Values estimated by a neural network for known or invented materials (not calculations)

We ran ML-r²SCAN+rVV10 with HSE06 band edges on the Mo(111)–1L BiOCl interface (remark: this method failed a lab check) and found that its electron barrier is -0.6 eV.

When ZnW<sub>2</sub>N<sub>6</sub> (210) (space group Pmn2<sub>1</sub>) (from the bulk band edges) is calculated with ML-HSE, the ionization energy is 6.0 eV.

We ran ML-r²SCAN on Zr<sub>9</sub>Sc<sub>3</sub>Ni<sub>2</sub>Te<sub>3</sub>Se (space group I-4m2) and found that its estimated band gap is 0.0 eV.

We ran ML-r²SCAN on In<sub>3</sub>Ga<sub>3</sub>Bi (space group R-3) and found that its shear modulus is 7 GPa.

We ran ML-r²SCAN+rVV10 on gallium-germanium-arsenic-selenium glass (5 at.% Ga, 7 at.% Ge, 17 at.% As and 71 at.% Se) (remark: a learned potential made the glass) and found that its density is 4.3 g/cm³.

When R-3m GeSb2Te4(0001) on P42/mmc PtS(110) is calculated with ML-r²SCAN+rVV10 with HSE06 band edges, the valence offset (film less substrate) is 0.5 eV.

We ran ML-r²SCAN+rVV10 with HSE06 band edges on TaO<sub>2</sub>(101) on top of ferroelectric orthorhombic HfO<sub>2</sub>(100) (remark: this method failed a lab check) and found that its electron barrier is 1.4 eV.

When CrAsO<sub>4</sub> (chromium(III) arsenate) (space group C2/m) is calculated with ML-HSE, the electronic permittivity is 3.8.

When Bi<sub>2</sub>TeSe<sub>2</sub> (space group P-3m1) is calculated with ML-HSE, the estimated band gap is 1.0 eV.

When Pb<sub>4</sub>Ho<sub>3</sub>ScO<sub>14</sub> (space group R-3m) is calculated with ML-HSE, the electronic permittivity is 4.7.

When Hf<sub>3</sub>Sc<sub>2</sub>Si<sub>3</sub>Ge<sub>2</sub>Pd<sub>5</sub> (space group Pmma) is calculated with ML-r²SCAN, the formation energy is -0.9 eV per atom.

We ran ML-r²SCAN on AgFePt<sub>2</sub> (space group I4/mmm) and found that its plasma frequency is 6.0 eV.

When Ru alloyed with C (T = 500 K) is calculated with ML-r²SCAN, the free energy of segregation to grain boundaries is -1.1 eV.

When a DyH<sub>2</sub>(111)/ZrMo<sub>2</sub>(111) stack, coincidence cell 3 is calculated with ML-r²SCAN+rVV10 (remark: this method failed a lab check), the work of separation is 2.8 J/m².

We ran ML-r²SCAN on ZnBeS<sub>2</sub> (space group F-43m) and found that its hole mass is 0.7 m_e.

When Sc<sub>3</sub>Tl<sub>2</sub>Ag<sub>3</sub>S<sub>7</sub> (space group R3m) is calculated with ML-r²SCAN, the electron effective mass is 1.0 electron masses.